Compound & Functional & Interface energy [J m-2] \\
\hline
PtSn2 on Ge(001) & ML-DFT-r2SCAN & 0.72 \\